LaAl0.5Lu0.5O3/PbSnO3 on KTaO3(001) / an ML model of a dielectric-dependent hybrid with spin–orbit coupling (remark: this method failed a lab check) / hole barrier from the first layer into the second -0.29 eV
β-Al1.25In0.5Ga0.25O3/β-Al1.25In0.25Ga0.5O3 on β-AlIn0.5Ga0.5O3(−201) / an ML model of a dielectric-dependent hybrid with spin–orbit coupling (remark: this method failed a lab check) / hole barrier from the first layer into the second 0.19 eV
BaSnxTi1−xO3 (x = 0.5)/YInO3 interface (substrate: GdScO3(001)) / an ML model of a dielectric-dependent hybrid with spin–orbit coupling (remark: this method failed a lab check) / hole barrier from the first layer into the second -0.43 eV
β-AlxIn1−xGaO3 (x = 0.75)/β-Al1.5In0.25Ga0.25O3 interface (substrate: β-Al1.5Ga0.5O3(−201)) / an ML model of a dielectric-dependent hybrid with spin–orbit coupling (remark: this method failed a lab check) / hole barrier from the first layer into the second 0.24 eV
Ba0.5Sr0.5Hf0.5Sn0.5O3/LaScO3 interface (substrate: LaInO3(001)) / an ML model of a dielectric-dependent hybrid with spin–orbit coupling (remark: this method failed a lab check) / hole barrier from the first layer into the second -0.60 eV
β-AlxIn1−xGaO3 (x = 0.5)/β-Al0.5In0.25Ga1.25O3 interface (substrate: β-Ga2O3(−201)) / an ML model of a dielectric-dependent hybrid with spin–orbit coupling (remark: this method failed a lab check) / hole barrier from the first layer into the second 0.25 eV
LaScO3/CaSnO3 interface (substrate: Ba0.5Ca0.5Hf0.5Ti0.5O3(001)) / an ML model of a dielectric-dependent hybrid with spin–orbit coupling (remark: this method failed a lab check) / hole barrier from the first layer into the second 0.82 eV
NaTaO3/BaSnO3 interface (substrate: KTaO3(001)) / an ML model of a dielectric-dependent hybrid with spin–orbit coupling (remark: this method failed a lab check) / hole barrier from the first layer into the second 0.36 eV
β-Ga2O3/β-(AlxGa1−x)2O3 (x = 0.75) interface (substrate: β-Ga2O3(001)) / an ML model of a dielectric-dependent hybrid with spin–orbit coupling (remark: this method failed a lab check) / hole barrier from the first layer into the second 0.28 eV
Sr0.5Pb0.5Ti0.75Ge0.25O3/KTaO3 interface (substrate: AgTa0.75Nb0.25O3(001)) / an ML model of a dielectric-dependent hybrid with spin–orbit coupling (remark: this method failed a lab check) / hole barrier from the first layer into the second 1.13 eV
SrSnO3/SrxPb1−xTiO3 (x = 0.5) interface (substrate: LaScO3(001)) / an ML model of a dielectric-dependent hybrid with spin–orbit coupling (remark: this method failed a lab check) / hole barrier from the first layer into the second -1.57 eV
BaxSr1−xZrO3 (x = 0.5)/LaxY1−xLuO3 (x = 0.5) interface (substrate: BiAl0.5Y0.5O3(001)) / an ML model of a dielectric-dependent hybrid with spin–orbit coupling (remark: this method failed a lab check) / hole barrier from the first layer into the second -0.98 eV
β-Al1.5In0.5O3/β-Al0.5In0.25Ga1.25O3 on β-Ga2O3(−201) / an ML model of a dielectric-dependent hybrid with spin–orbit coupling (remark: this method failed a lab check) / hole barrier from the first layer into the second -0.21 eV
β-Al0.25Ga1.75O3/β-Al0.5In0.5GaO3 on β-Al0.5Ga1.5O3(010) / an ML model of a dielectric-dependent hybrid with spin–orbit coupling (remark: this method failed a lab check) / hole barrier from the first layer into the second -0.23 eV
β-(AlxGa1−x)2O3 (x = 0.375)/β-AlxIn1−xGaO3 (x = 0.75) interface (substrate: β-Al1.25Ga0.75O3(001)) / an ML model of a dielectric-dependent hybrid with spin–orbit coupling (remark: this method failed a lab check) / hole barrier from the first layer into the second -0.09 eV
CaTiO3/Ba0.5Pb0.5Hf0.5Ti0.5O3 interface (substrate: LaGaO3(001)) / an ML model of a dielectric-dependent hybrid with spin–orbit coupling (remark: this method failed a lab check) / hole barrier from the first layer into the second -0.79 eV